Approximate values from a learned model (not simulated directly):

formula, theory, remark, hole barrier from the first layer into the second [eV]
GaP/AlSb on GaSb(110), ML-HSE06 + spin-orbit coupling, this method failed a lab check, -0.13